Surrogate-model predictions

With estimated r²SCAN+rVV10, we obtain for Fm-3m Cu(110) on R-3m Sb2Te3(0001) (remark: this method failed a lab check: work of separation) an ideal work of separation of 1.29 J m⁻².
With estimated r²SCAN+rVV10, we obtain for ThCl4(001) with a PrCd(100) overlayer (remark: this method failed a lab check: work of separation) an ideal work of separation of 1.23 J m⁻².
With estimated r²SCAN+rVV10, we obtain for ZnCr2O4(100) with a CuAu3(100) overlayer (remark: this method failed a lab check: work of separation) an ideal work of separation of 1.98 J m⁻².
With estimated r²SCAN+rVV10, we obtain for CaPtO3(001) with a LaSb(100) overlayer (remark: this method failed a lab check: work of separation) an ideal work of separation of 1.87 J m⁻².
Calculations on YPt3(100) with a ScPd3(110) overlayer with estimated r²SCAN+rVV10 yield an ideal work of separation of 4.22 J m⁻².
Calculations on ferroelectric orthorhombic ZrO2(110) with a ferroelectric orthorhombic HfO2(100) overlayer with estimated r²SCAN+rVV10 yield an ideal work of separation of 2.37 J m⁻².
With estimated r²SCAN+rVV10, we obtain for Fd-3m LaRh2(111) on F-43m InSb(111)A (remark: this method failed a lab check: work of separation) an ideal work of separation of 2.03 J m⁻².
With estimated r²SCAN+rVV10, we obtain for Pt(100) with a Ta2B(211) overlayer an ideal work of separation of 6.2 J m⁻².
With estimated r²SCAN+rVV10, we obtain for Pm-3m YPd3(100) on I4/mcm Hf2Si(101) an ideal work of separation of 3.91 J m⁻².
With estimated r²SCAN+rVV10, we obtain for MgTiO3(01-12) with an YB2(11-20) overlayer (remark: this method failed a lab check: work of separation) an ideal work of separation of 1.62 J m⁻².
Calculations on Te2SO7(010) with a TiH2(112) overlayer with estimated r²SCAN+rVV10 (remark: this method failed a lab check: work of separation) yield an ideal work of separation of 0.8 J m⁻².
With estimated r²SCAN+rVV10, we obtain for Nb3Se4(10-10) with a Fe(110) overlayer an ideal work of separation of 1.99 J m⁻².
With estimated r²SCAN+rVV10, we obtain for Ir3Si(001) with a NbAs(103) overlayer an ideal work of separation of 3.55 J m⁻².
With estimated r²SCAN+rVV10, we obtain for LaP(100) with a δ-NbN(100) overlayer (remark: this method failed a lab check: work of separation) an ideal work of separation of 1.19 J m⁻².
Calculations on TbNiSb(100) with a Cu3Au(111) overlayer with estimated r²SCAN+rVV10 (remark: this method failed a lab check: work of separation) yield an ideal work of separation of 2.17 J m⁻².
Calculations on LiZnN(110) with a Se(10-10) overlayer with estimated r²SCAN+rVV10 yield an ideal work of separation of 0.76 J m⁻².